Estimates, from a fitted model

# ML-estimated lattice constant c [angstroms]; ML-estimated volume per atom V₀ [Å³/atom]; ML-estimated compression modulus [gigapascals]; ML-estimated melting point [K]; ML-estimated thermal conductivity [W/(m K)]
Ca13B6H8N12 (P63/m) = 7.94 13.63 67 1400 5.3
Li3EuSb2 (P-3m1, #164) = 7.90 23.3 32.2 1300 2.62
NF5 (I4/mcm, #140) = 8.58 13.45 5.9 110 1.44
BaSnSeO6 (P312, #149) = 6.11 14.86 89 1500 4.26
MnCrF6 (I4/mmm, #139) = 12.86 12.28 24.5 1100 3.15
MgZnF4 (I4_1/a, #88) = 6.09 11.27 90 1200 4.76
LaNb3Ni2 (P6/mmm, #191) = 4.848 18.12 126 1600 11.9
SrGa0.44Al0.56Ge (P6/mmm, #191) = 5.50 25.0 50 1300 12.0